{"compound": "Al₆CaO₁₂Ti", "space_group": "P2₁/c, no. 14", "method": "ML-r²SCAN+rVV10", "modulus of elasticity in shear [GPa]": 86}